Estimates from a network trained on simulations for known or invented materials (not calculations).

With ML-r²SCAN, we obtain for tetragonal Ga4GeAs2S (I-42m) (remark: without LO-TO splitting) a highest phonon wavenumber at q = 0 (without LO–TO splitting) of 311 cm^-1.
With ML-r²SCAN, we obtain for Nb6S (C2/c) (remark: without LO-TO splitting) a highest phonon wavenumber at q = 0 (without LO–TO splitting) of 385 cm^-1.
Calculations on monoclinic NaLiRuO3 (Cc) with ML-HSE06 (remark: without LO-TO splitting) yield a highest phonon wavenumber at q = 0 (without LO–TO splitting) of 710 cm^-1.
With ML-r2SCAN+U, we obtain for rhombohedral V2Ni3P4O18 (R3) (remark: without LO-TO splitting) a highest phonon wavenumber at q = 0 (without LO–TO splitting) of 1195 cm^-1.
With ML-r2SCAN+U, we obtain for triclinic Mg2Zn2OF11 (P1) (remark: without LO-TO splitting) a highest phonon wavenumber at q = 0 (without LO–TO splitting) of 989 cm^-1.
With ML-r²SCAN, we obtain for trigonal Y3Ga5ZrO14 (P321) (remark: without LO-TO splitting) a highest phonon wavenumber at q = 0 (without LO–TO splitting) of 767 cm^-1.
With ML-r2SCAN+rVV10, we obtain for trigonal MgSe (P-3) (remark: without LO-TO splitting) a highest phonon wavenumber at q = 0 (without LO–TO splitting) of 338 cm^-1.
With ML-HSE06, we obtain for tetragonal BeO2 (P-421m) (remark: without LO-TO splitting) a highest phonon wavenumber at q = 0 (without LO–TO splitting) of 1132 cm^-1.
Calculations on orthorhombic Ag2NiFeF7 (Imm2) with ML-r²SCAN (remark: without LO-TO splitting) yield a highest phonon wavenumber at q = 0 (without LO–TO splitting) of 556 cm^-1.
With ML-r²SCAN, we obtain for monoclinic ZrBe6In3Ga15S26 (P2) (remark: without LO-TO splitting) a highest phonon wavenumber at q = 0 (without LO–TO splitting) of 560 cm^-1.
With ML-r2SCAN+rVV10, we obtain for orthorhombic Ba3GaS4Cl (Pmn21) (remark: without LO-TO splitting) a highest phonon wavenumber at q = 0 (without LO–TO splitting) of 379 cm^-1.
Calculations on NaAc(SO4)2 (P-1) with ML-r²SCAN (remark: without LO-TO splitting) yield a highest phonon wavenumber at q = 0 (without LO–TO splitting) of 1208 cm^-1.
With ML-HSE06, we obtain for orthorhombic BaNb2Zn3Se9 (Pnna) (remark: without LO-TO splitting) a highest phonon wavenumber at q = 0 (without LO–TO splitting) of 318 cm^-1.
Calculations on triclinic ordered Zr0.5Ti0.5Zn2O4 (P1) with ML-r²SCAN (remark: without LO-TO splitting) yield a highest phonon wavenumber at q = 0 (without LO–TO splitting) of 730 cm^-1.
Calculations on hexagonal NH4Ni(HCO2)3 (P63) with ML-r²SCAN (remark: without LO-TO splitting) yield a highest phonon wavenumber at q = 0 (without LO–TO splitting) of 3449 cm^-1.
Calculations on tetragonal Li3Ga2BTe2S4 (I-42d) with ML-r²SCAN (remark: without LO-TO splitting) yield a highest phonon wavenumber at q = 0 (without LO–TO splitting) of 628 cm^-1.
With ML-r²SCAN, we obtain for triclinic La(SeO3)F (P-1) (remark: without LO-TO splitting) a highest phonon wavenumber at q = 0 (without LO–TO splitting) of 841 cm^-1.
Calculations on LaRhSi3 (I4mm) with ML-r²SCAN (remark: without LO-TO splitting) yield a highest phonon wavenumber at q = 0 (without LO–TO splitting) of 359 cm^-1.
With ML-HSE06, we obtain for monoclinic PdB2Sb4O11 (C2) (remark: without LO-TO splitting) a highest phonon wavenumber at q = 0 (without LO–TO splitting) of 1358 cm^-1.
With ML-r²SCAN, we obtain for monoclinic Gd16Bi2O27 (C2/m) (remark: without LO-TO splitting) a highest phonon wavenumber at q = 0 (without LO–TO splitting) of 608 cm^-1.
With ML-r2SCAN+rVV10, we obtain for FrSiI3 (R3m) (remark: without LO-TO splitting) a highest phonon wavenumber at q = 0 (without LO–TO splitting) of 206 cm^-1.
Calculations on orthorhombic Cs2RbOCl (Cmcm) with ML-r²SCAN (remark: without LO-TO splitting) yield a highest phonon wavenumber at q = 0 (without LO–TO splitting) of 302 cm^-1.
With ML-r²SCAN, we obtain for Mg2BeZn3P4 (P-3m1) (remark: without LO-TO splitting) a highest phonon wavenumber at q = 0 (without LO–TO splitting) of 440 cm^-1.
With ML-r2SCAN+rVV10, we obtain for orthorhombic ordered Al0.5Ga0.5AsS4 (P222) (remark: without LO-TO splitting) a highest phonon wavenumber at q = 0 (without LO–TO splitting) of 497 cm^-1.
With ML-r2SCAN+rVV10, we obtain for tetragonal Ra21Ti7InTeSe35 (I4/mcm) (remark: without LO-TO splitting) a highest phonon wavenumber at q = 0 (without LO–TO splitting) of 338 cm^-1.
Calculations on orthorhombic Hf3Co6BC2N3 (Immm) with ML-r²SCAN (remark: without LO-TO splitting) yield a highest phonon wavenumber at q = 0 (without LO–TO splitting) of 1005 cm^-1.
With ML-r²SCAN, we obtain for cubic Ni3Sn7Ge7Ir3 (Im-3m) (remark: without LO-TO splitting) a highest phonon wavenumber at q = 0 (without LO–TO splitting) of 253 cm^-1.
With ML-r2SCAN0, we obtain for trigonal Sr3Zr2ZnO8 (P-3) (remark: without LO-TO splitting) a highest phonon wavenumber at q = 0 (without LO–TO splitting) of 763 cm^-1.
Calculations on Hg3SrO4 (Cmmm) with ML-r²SCAN (remark: without LO-TO splitting) yield a highest phonon wavenumber at q = 0 (without LO–TO splitting) of 585 cm^-1.
Calculations on Bi2S6O21 (P-3m1) with ML-r²SCAN (remark: without LO-TO splitting) yield a highest phonon wavenumber at q = 0 (without LO–TO splitting) of 1425 cm^-1.
With ML-r²SCAN, we obtain for YAg(SO4)2 (R-3) (remark: without LO-TO splitting) a highest phonon wavenumber at q = 0 (without LO–TO splitting) of 1214 cm^-1.
With ML-r²SCAN, we obtain for monoclinic Sr2PdS3 (Cc) (remark: without LO-TO splitting) a highest phonon wavenumber at q = 0 (without LO–TO splitting) of 334 cm^-1.